Surrogate-model predictions

crystal, space group, system, method, remark, result
monoclinic HfO2, #14, bromine-for-oxygen substitution complexed with a scandium-for-hafnium substitution, estimated HSE06, -, binding energy (isolated defects minus complex) for Br_{O} (q = -1) + Sc_{Hf} (q = -1) → (Br_{O}-Sc_{Hf}) (q = -2) 0.35 eV
4H-SiC, -, silver-for-carbon substitution complexed with a silicon self-interstitial, estimated HSE06, shallow levels aren't counted, E_CBM - E(0/-1) 1 eV
sapphire (Al2O3), -, lithium-for-aluminum substitution complexed with a tungsten-for-aluminum substitution, ML-estimated HSE06, -, binding energy (isolated defects minus complex) for Li_{Al} (q = -2) + W_{Al} (q = 0) → (Li_{Al}-W_{Al}) (q = -2) 0.18 eV
monoclinic ZrO2, -, indium-for-zirconium substitution complexed with a silicon-for-zirconium substitution, ML-predicted HSE06, -, binding energy (isolated defects minus complex) for Fermi level at the host's own trapped hole's level 0.48 eV